CsGaH4 [Pnma, no. 62] by ML-r2SCAN meta-GGA => stiffness matrix element C11 15 GPa
Al6Ba2MgNi2 [P-62m, no. 189] by ML-r2SCAN meta-GGA => stiffness matrix element C11 104 GPa
GeSbV [C2/m, no. 12] by ML-r2SCAN meta-GGA => stiffness matrix element C11 215 GPa
CsSe2Tl3 [C2/m, no. 12] by ML-r2SCAN meta-GGA => stiffness matrix element C11 21 GPa
MgHfZn2 [P4/mmm] by ML-r2SCAN meta-GGA => stiffness matrix element C11 145 GPa
Ba20NbO3ScSe39Ta8 [P3m1, no. 156] by ML-r2SCAN meta-GGA => stiffness matrix element C11 65 GPa
OSeSr2 [C2/m, no. 12] by ML-r2SCAN meta-GGA => stiffness matrix element C11 81 GPa
Cu2Ga2La [I4/mmm, no. 139] by ML-r2SCAN meta-GGA => stiffness matrix element C11 152 GPa
GaMg3Pd [Cmcm, no. 63] by ML-r2SCAN meta-GGA => stiffness matrix element C11 117 GPa
Ba6Cu2O [P2_1/c, no. 14] by ML-r2SCAN meta-GGA => stiffness matrix element C11 27 GPa
CuMg7PtTi2 [P6_3/mmc, no. 194] by ML-r2SCAN meta-GGA => stiffness matrix element C11 121 GPa
AsNbO5 [Pnma, no. 62] by ML-r2SCAN meta-GGA => stiffness matrix element C11 208 GPa